ML estimates (not first-principles results):

Pm-3m TmIn3(100) on F-43m BN(100)
functional: ML-r²SCAN+rVV10 with HSE06 band edges
remark: this method failed a lab check; 4f levels left out
electron barrier: 2.94 eV

VIr/ZnO(000-1) interface
functional: ML-r2SCAN
interface energy: -0.53 J/m²

Ag2SnSiS4 (Pmn21)
functional: ML-r2SCAN
remark: without LO-TO splitting
highest zone-center phonon: 525 cm-1

InP0.625As0.375–InSb heterointerface, strained to InP (001)
functional: ML-HSE06+SOC
remark: this method failed a lab check
electron barrier from the first layer into the second: 0.27 eV

LaP3O9 (P21/m), O vacancy, under the most favorable growth conditions for the defect
functional: ML-r²SCAN with HSE06 band edges
remark: further charges may be stable
formation energy with Fermi level in mid gap: 1.03 eV

Ca2B3Mo6C10 (P42/mmc)
functional: ML-r2SCAN
resistivity at 300 K: 88 μΩ cm

NaInP (P63/mmc), (0001) surface plane
functional: ML-r2SCAN
ionization potential: 2.28 eV

La5PTe4 (I4/mmm)
functional: ML-r²SCAN+rVV10
predicted band gap: 0.00 eV

glassy La22Pb9.2Si8.8O59.9
functional: ML-r²SCAN+rVV10
remark: a learned potential made the glass
formation energy: -3.13 eV/atom

GaP2 (C2/m)
functional: ML-r2SCAN
electronic permittivity by r2SCAN: 10.1

R-3m LaSb5O12(10-14) on F-43m BN(100), fit 2
functional: ML-r²SCAN+rVV10
remark: this method failed a lab check
work of separation: 2.54 J/m²

In0.4375Ga0.5625As0.1875P0.8125–Al0.6875In0.3125P heterointerface, strained to AlP (001)
functional: ML-HSE06+SOC
remark: this method failed a lab check
electron barrier from the first layer into the second: -0.28 eV

TePdO (P213), (1 0 0) surface plane
functional: ML-RPBE
adsorption energy of O by RPBE: 2.21 eV

HfRh3/CdZnTe2(001) interface
functional: ML-r2SCAN
interface energy: 0.66 J/m²

glassy SbSeS (atomic ratio Sb:Se:S = 25:20:55)
functional: ML-r²SCAN+rVV10
remark: a learned potential made the glass
density: 3.82 g/cm³

glassy Hf27.2Si4.7La1.7O66.4
functional: ML-r2SCAN
remark: a learned potential made the glass
static dielectric constant: 16.7

SrHfO3–NaSb0.25Nb0.75O3 heterointerface, strained to SrTiO3 (001)
functional: an ML model of a dielectric-dependent hybrid+SOC
remark: this method failed a lab check
hole barrier from the first layer into the second: -0.11 eV

tetragonal MgF2(100) grown on orthorhombic Ag2BaSnS4(001)
functional: ML-r²SCAN+rVV10 with HSE06 band edges
valence offset (film less substrate): -5.94 eV

BiLuO3–Ba0.5Pb0.5Hf0.75Ge0.25O3 heterointerface, strained to Ba0.5Pb0.5ZrO3 (001)
functional: an ML model of a dielectric-dependent hybrid+SOC
remark: this method failed a lab check
hole barrier from the first layer into the second: 0.59 eV

Sn2Si2O7 (P-1), Mn on Sn's site
functional: ML-HSE06
remark: further charges may be stable
transition level above valence band (+1/0): 0.41 eV

GeBr2 (P21/c)
functional: ML-r²SCAN+rVV10
shear modulus: 7.6 GPa

P21/m HfSe3(101) on Fm-3m RbI(100)
functional: ML-r²SCAN+rVV10
remark: this method failed a lab check
work of separation: 0.21 J/m²

PbHfO3–LaLu0.25Sc0.75O3 heterointerface, strained to SrSnO3 (001)
functional: an ML model of a dielectric-dependent hybrid+SOC
remark: this method failed a lab check
hole barrier from the first layer into the second: 0.55 eV

cubic Si(110) covered by cubic CuBr(110), lattice match 4
functional: ML-r²SCAN+rVV10
remark: this method failed a lab check
work of separation: 1.42 J/m²